A fitted model's guesses for possibly hypothetical materials (not calculations).

Compound & Symmetry & Theory & Direct optical absorption coefficient α at λ = 589 nm [per μm] \\
\hline
ZnHgO2 & Cm & ML-r²SCAN shifted to the HSE06 gap & 1.2 \\